Estimated by a model fitted to DFT

P63mc ZnO(0001)B on P63/mmc K3P(10-10); surrogate r2SCAN+rVV10; work of separation: 1.5 J/m^2
tetragonal dysprosium oxytelluride (103) on a tetragonal bismuth oxytelluride (103) substrate; surrogate r2SCAN+rVV10; work of separation: 1.3 J/m^2
tetragonal ditantalum silicide (101) on an orthorhombic Ru₅Si₃(010) substrate; surrogate r2SCAN+rVV10; work of separation: 4.9 J/m^2
P63/mmc Sr(10-11) on Pnma NiSi(011); surrogate r2SCAN+rVV10; work of separation: 2.3 J/m^2
monoclinic Hf₂Te(001) on a trigonal CaMg₂Bi₂(101̄1) substrate; surrogate r2SCAN+rVV10 (remark: this method failed a lab check: work of separation); work of separation: 0.7 J/m^2
CsCl-type LiTl(100) on a rhombohedral neodymium aluminate (011̄2) substrate; surrogate r2SCAN+rVV10 (remark: this method failed a lab check: work of separation); work of separation: 1.4 J/m^2
cubic TiIr₃(100) on a rutile iridium oxide (110) substrate; surrogate r2SCAN+rVV10; work of separation: 4.2 J/m^2
cubic cobalt aluminide (110) on a tetragonal Th₂N₂Te(101) substrate; surrogate r2SCAN+rVV10 (remark: this method failed a lab check: work of separation); work of separation: 1.3 J/m^2